ML-r²SCAN+rVV10 gives Cmce KO(111) on Fm-3m Mg2Sn(111) (remark: this method failed a lab check) a work of separation W_sep of 0.70 J m⁻².

ML-DFT-HSE06 predicts that Br on Li's site in Na3LiBr4 in Cmmm (remark: further charges may be stable) has a charge-state transition level (0/+) referenced to the VBM of 1.45 eV.

ML-r²SCAN+D3 predicts that amorphous As35Te53S12 (remark: a learned potential made the glass) has a formation energy per atom (ΔE_f) of 0.09 eV per atom.

ML-DFT-r2SCAN predicts that CsRbGeO2S in #12 (remark: without LO-TO splitting) has a maximum zone-center phonon frequency (no LO-TO splitting) of 802 1/cm.

ML-DFT-HSE06 gives the (01-1) surface of Zn2Fe3(SeO4)6 in P-1 (from the bulk band edges) an ionisation energy of 9.68 eV.

ML-DFT-r2SCAN predicts that CaCuPdAu4 in #139 has a rigidity modulus of 31.7 GPa.

ML-r²SCAN+rVV10 predicts that CaLa2Se4 in I-42d (at 300 K) has an isotopically pure lattice thermal conductivity of 1.50 W/(m·K).

ML-HSE06 with spin–orbit coupling gives the interface of MgSTe (Te fraction 0.4375) with AlAsSb (Sb fraction 0.5), coherently strained to (001)-oriented InP (remark: this method failed a lab check) a CBM of AlAs0.5Sb0.5 relative to MgS0.5625Te0.4375 of -0.11 eV.